A fitted model's guesses for possibly hypothetical materials.

We ran ML-r²SCAN on Li2V9Sn3Sb8Rh11 (No. 1) and found that its static permittivity is 36.0.
When La2Cu2Al (No. 15) is calculated with ML-r²SCAN, the bulk modulus is 61 GPa.
When the Ga0.125Al0.875N–Al0.875In0.125N heterointerface on AlN(0001) is calculated with ML-HSE06 + SOC (remark: this method failed a lab check), the electron barrier from the first layer into the second is -0.66 eV.
When PrFe2SiC (No. 63) is calculated with ML-r²SCAN (remark: 4f levels left out), the estimated band gap is 0.00 eV.
We ran ML-HSE06 + SOC on the GaSb–GaSb0.3125As0.6875 heterointerface on InP(001) (remark: this method failed a lab check) and found that its hole barrier from the first layer into the second is 0.49 eV.
When Os(0001)/Si-terminated La2SiO5(010) (X1 oxyorthosilicate structure) is calculated with ML-r2SCAN+rVV10 with HSE06 band edges, the electron barrier is 2.54 eV.
When the point defect v_O in Sb14Mo5O36 (No. 5) (at the chemical potential limit most favorable to the defect) is calculated with ML-r2SCAN with HSE06 band edges (remark: further charges may be stable), the formation energy with Fermi level in mid gap is 0.49 eV.
When Te on Zn's site in ZnMg3Te4 (P-43m) is calculated with ML-r2SCAN with HSE06 band edges (remark: further charges may be stable), the transition level above valence band (0/-1) is 1.86 eV.
We ran ML-r²SCAN on Li2Te2O7 (Cm) (remark: without LO-TO splitting) and found that its top optical phonon is 853 cm⁻¹.
We ran ML-r²SCAN on Rb2CrH5 (P4/mmm) and found that its estimated band gap is 2.57 eV.
When amorphous SiO2-Al2O3-La2O3 (24.5 mol% Al2O3 and 11.6 mol% La2O3, balance SiO2) is calculated with ML-r2SCAN+rVV10 (remark: a learned potential made the glass), the formation energy is -3.20 eV/atom.
We ran ML-r²SCAN on a Sn3Co electrode on a-HfO2 (remark: a learned potential made the glass) and found that its unrelaxed work of separation is 0.37 J/m².
When Zn0.5Cd0.5Se/Cd0.4375Mg0.5625S0.4375Se0.5625 on MgTe(001) is calculated with ML-HSE06 + SOC (remark: this method failed a lab check), the hole barrier from the first layer into the second is 0.57 eV.
We ran ML-r2SCAN+rVV10 on Sn20Sb3As25Se2 (No. 5) and found that its energy of formation is -0.04 eV per atom.
When a Sr3Tc electrode on a-ZrO2 is calculated with ML-r²SCAN (remark: a learned potential made the glass; this method failed a lab check), the effective work function is 3.54 eV.
We ran ML-r²SCAN on La6Ge3P6Se2S4 (No. 187) and found that its estimated band gap is 0.19 eV.